Compound  Method  Remark  Static dielectric constant
amorphous Si65Ba18Th17 oxynitride with 16% N  ML-r2SCAN  a learned potential made the glass  9
amorphous Hf0.82Mg0.18O1.82  ML-r2SCAN  a learned potential made the glass  18
amorphous Ga33Sb40Se27  ML-r2SCAN  a learned potential made the glass  23
amorphous Ta0.75Nb0.18La0.07O2.43  ML-r2SCAN  a learned potential made the glass  20
amorphous Zn65Ga17Se11Sn7 oxide  ML-r2SCAN  a learned potential made the glass  13
amorphous Si0.6B0.19Al0.11Zr0.1O1.85  ML-r2SCAN  a learned potential made the glass  4.8
amorphous Sr72Ti28 oxynitride with 13% N  ML-r2SCAN  a learned potential made the glass  14
amorphous Zr75Ti25 oxide  ML-r2SCAN  a learned potential made the glass  25
amorphous sodium strontium oxynitride (Sr/(Na+Sr) = 0.12, N/(N+O) = 0.57)  ML-r2SCAN  a learned potential made the glass  12
amorphous Ag0.02Sb0.4Se0.58  ML-r2SCAN  a learned potential made the glass  28
amorphous Al0.6Ba0.28Zr0.12O1.42  ML-r2SCAN  a learned potential made the glass  11
amorphous Ga0.84Si0.1La0.06O1.55  ML-r2SCAN  a learned potential made the glass  11